The numbers that follow are not calculations or measurements: all are machine-learned estimates of what the specified method would give. Some random noise has been added.

Our ML-HSE06 estimate of the binding energy (energy released when two neutral defects form a neutral pair) for one Cu atom in place of a host Si atom adjacent to interstitial Ru in SiGe, ordered as zinc blende (the real alloy is random) is 2.1 eV.
Q: What is the ML-HSE06 full dissociation energy (cost of separating the cluster into a vacancy and individual dopants, all neutral) for a complex of one vacancy and two Ga and two Sb on adjoining lattice sites in germanium? A: 4.2 eV.
Note on the Al_i defect trapped by a vacancy with two Se on neighbouring lattice sites in Ge (Fd-3m): interstitial binding energy (relative to the existing neutral cluster and a distant neutral interstitial, positive if bound) with ML-HSE06 is 3.27 eV.
Going by ML-HSE06, the stepwise interstitial binding energy for Cu at an interstitial site bound to the Sb2V cluster in Ge (Fd-3m) (remark: all defects neutral) should be about 3.4 eV.
ML-HSE06 | the Nb_i defect added to the Zn4V cluster in silicon | trap binding energy (last interstitial only, all species neutral, positive if trapped) | 2.56 eV
Within ML-HSE06, the defect-pair binding energy (all species neutral, positive for attraction) for a pair of adjacent defects in silicon comprising a single Li interstitial and Sc at an interstitial site comes to 0.78 eV.
